formula & theory & interface energy E$_{int}$ [J m⁻²] \\
\hline
TiPt$_8$ in contact with AlN(000-1) & ML-r2SCAN meta-GGA & 1.50 \\
Zr5Si3 on Ge(110) & ML-r2SCAN meta-GGA & 0.36 \\
Ho in contact with ZnO(10-10) & ML-r2SCAN meta-GGA & -7.10 \\
CaAg in contact with Ge(111) & ML-r2SCAN meta-GGA & -0.41 \\
NbPd$_3$ in contact with CdSe(10-10) & ML-r2SCAN meta-GGA & 0.76 \\
Au$_2$Ga in contact with Si(100), with segregated S & ML-r2SCAN meta-GGA & 0.35 \\
HfIr3 on SiGe(001) & ML-r2SCAN meta-GGA & 0.23 \\
TaIr in contact with Cd$_2$SeTe(001) & ML-r2SCAN meta-GGA & 1.17 \\
GdB$_2$ in contact with 6H-SiC(0001) & ML-r2SCAN meta-GGA & 1.54 \\
Ta2AlC on O-terminated diamond(110) & ML-r2SCAN meta-GGA & -3.16 \\
Nb$_2$AlC in contact with ZnTe(001) & ML-r2SCAN meta-GGA & 0.60 \\
CoAs on SiGe(001) & ML-r2SCAN meta-GGA & 0.95 \\